MgSc₂S₄(100) [Fd3̄m] deposited on HfO₂(001) [P4₂/nmc] | ML-r²SCAN+rVV10 (remark: this method failed a lab check) | ideal work of separation: 1.16 J/m²
AuTc on amorphous Al2O3 | ML-r²SCAN (remark: a learned potential made the glass; this method failed a lab check) | gate electrode EWF: 4.70 eV
MgGeO2 in P3m1, (0001) surface | ML-r²SCAN | γ_surf: 0.38 J/m²
silver metagermanate (Ag₂GeO₃) in No. 36 | ML-r²SCAN (remark: without LO-TO splitting) | highest Γ-point phonon frequency: 811 cm^-1
SiAs₂Se₅ in No. 5 | ML-HSE06 | predicted bandgap: 1.88 eV
ZnAl₂O₄(100) [Fd3̄m]/ZnTe(111)B [F4̄3m] heterostructure, fit 2 | ML-r²SCAN+rVV10 with HSE06 band edges | valence band offset (ZnAl₂O₄ relative to ZnTe): -3.12 eV
NaCa3GaO4F4 in Cmmm | ML-r²SCAN+rVV10 | effective mass (holes): 3.3 m0
amorphous Te36Ta31Co22Ti11 oxide | ML-r²SCAN+rVV10 (remark: a learned potential made the glass) | density: 6.06 g/cc
Mg2Sn2As3P in C2, N on Sn's site | ML-r²SCAN+rVV10 with HSE06 band edges (remark: further charges may be stable) | charge-state transition level (+/0) referenced to the VBM: 0.81 eV
Ir(111) contact to single-layer PtS₂ | ML-r²SCAN+rVV10 with HSE06 band edges (remark: this method failed a lab check) | Schottky barrier to the conduction band: 1.27 eV
Pt2Ge on 6H-SiC(0001) | ML-r²SCAN | interfacial energy σ: 0.56 J/m²
amorphous Hf47Zr45Ta8 oxide | ML-r²SCAN+rVV10 (remark: a learned potential made the glass) | density: 7.62 g/cc
Mg₃AlCr₂In₁₀Au in No. 38 | ML-r²SCAN | predicted bandgap: 0.00 eV
NbC(100) contact to single-layer Bi₂Te₃ | ML-r²SCAN+rVV10 with HSE06 band edges (remark: this method failed a lab check) | Schottky barrier to the conduction band: -0.86 eV
Be2Zn2TeSe3 in Immm | ML-r²SCAN+rVV10 | m_e*: 0.33 m0
Pt₃Pb contact to SiGe(100) | ML-r²SCAN with HSE06 band edges (remark: this method failed a lab check) | Schottky barrier to the conduction band: 0.79 eV
BL SrSi₂Se₆ | ML-r²SCAN+rVV10 (remark: this method failed a lab check) | W_sep: 0.289 J/m²
I4/mmm VNi3(001) on I-42d AgAlS2(103) | ML-r²SCAN+rVV10 with HSE06 band edges (remark: this method failed a lab check) | Schottky barrier to the conduction band: 1.39 eV
ZnSi12Sn3 in P-6m2, Si and Sn on each other's sites, charge: 0 | ML-r²SCAN | close anti-site pair energy: -0.21 eV
a-Ge₅₃Sb₂₂Te₂₅ | ML-r²SCAN+rVV10 (remark: a learned potential made the glass) | density: 5.60 g/cc
Ni(001)/YAlO₃(100) stack | ML-r²SCAN+rVV10 with HSE06 band edges | Schottky barrier to the conduction band: 3.29 eV
CeTc₄O₈ in No. 64 | ML-r²SCANh | predicted bandgap: 0.60 eV
Ni3Ir on amorphous SiO2 | ML-r²SCAN (remark: a learned potential made the glass; this method failed a lab check) | gate electrode EWF: 4.35 eV
Hf in P63/mmc, dilute Rh solute | ML-r²SCAN | heat of solution ΔH_sol from the pure element: -0.20 eV